Predictions of a model fitted to DFT for real and hypothetical materials (not first-principles results):

ML-r2SCAN+rVV10 predicts that KLiIn2SeS3 (C2) has a Debye temperature θD from the average phonon frequency of 355 K.
ML-r²SCAN predicts that C1 Cr1 P1 (Pnma) has a largest sphere-integrated spin magnetic moment of 1.5 Bohr magnetons.
ML-r²SCAN gives LaAgAu2 (Pmmn) a −ε1/ε2 at 633 nm of 0.6.
ML-r²SCAN predicts that RhPd6Zn (P4/mmm) has a density of states at the Fermi level of 1.0 per eV per atom.
ML-PBEsol+U gives Fr2 O18 Rb1 Ta3 W3 (Pnma) a frequency of the highest polar LO mode of 980 cm^-1.
ML-r²SCAN predicts that Cr4 Si1 Ta1 (P4/mmm) has an imaginary part of the relative permittivity at 633 nm of 31.
ML-r²SCAN gives SrIr2Ge (R-3m) a mean ε2 over 800–2500 nm (interband only, no Drude term) of 38.
ML-r2SCANh predicts that O4 Pb1 V1 (I4_1/amd) has a saturation magnetization of 0.01 T.